Machine-learning estimates, not calculations

We ran estimated HSE06 hybrid DFT on a complex of carbon on the oxygen site and yttrium on the germanium site ($\mathrm{C_{O}}$–$\mathrm{Y_{Ge}}$) in quartz-type GeO$_{2}$ (remark: shallow levels aren't counted) and found that its charge-state transition level (3+/2+) referenced to the VBM is 1.76 eV. We ran ML-estimated HSE06 hybrid DFT on F on O's site next to Sr on Si's site in Si2N2O (Cmc21) and found that its binding energy of the complex for $\mathrm{F_{O}}^{•}$ + $\mathrm{Sr_{Si}}^{•}$ → ($\mathrm{F_{O}}$-$\mathrm{Sr_{Si}}$)$^{••}$ (positive means attraction) is 1.21 eV. When Na on Zr's site next to interstitial Na in HfZrO4 (Pc) (an ordered alloy) is calculated with ML-HSE06 hybrid DFT, the binding energy of the complex for $\mathrm{Na_{Zr}}^{•}$ + $\mathrm{Na_{i}}^{•}$ → ($\mathrm{Na_{Zr}}$-$\mathrm{Na_{i}}$)$^{••}$ (positive means attraction) is 0.34 eV. When As on N's site next to interstitial vanadium (V, which isn't a vacancy) in wurtzite GaN (P63mc) is calculated with estimated HSE06 hybrid DFT, the binding energy of the complex for $\mathrm{As_{N}}^{×}$ + $\mathrm{vanadium_{i}}^{••}$ → ($\mathrm{As_{N}}$-$\mathrm{vanadium_{i}}$)$^{••}$ (positive means attraction) is 0.39 eV. We ran ML-r2SCAN meta-GGA on Co migration by the interstitial mechanism in Al2O3 (R-3c) (corundum, charge +2) and found that its migration barrier is 3.16 eV. We ran surrogate HSE06 hybrid DFT on a complex of barium on the hafnium site and nickel at an interstitial site ($\mathrm{Ba_{Hf}}$–$\mathrm{Ni_{i}}$) in monoclinic HfO$_{2}$ and found that its binding energy of the complex for $\mathrm{Ba_{Hf}}^{×}$ + $\mathrm{Ni_{i}}^{•••}$ → ($\mathrm{Ba_{Hf}}$-$\mathrm{Ni_{i}}$)$^{•••}$ (positive means attraction) is 0.35 eV. When F on O's site next to interstitial O in monoclinic ZrO2 (P21/c) is calculated with ML-estimated HSE06 hybrid DFT, the binding energy of the complex for neutral defects (positive means attraction) is 2.69 eV. We ran ML-estimated HSE06 hybrid DFT on a complex of a zinc vacancy defect and chlorine at an interstitial site ($\mathrm{Vac_{Zn}}$–$\mathrm{Cl_{i}}$) in wurtzite ZnO (remark: shallow levels aren't counted) and found that its charge-state transition level (1+/0) referenced to the VBM is 0.37 eV.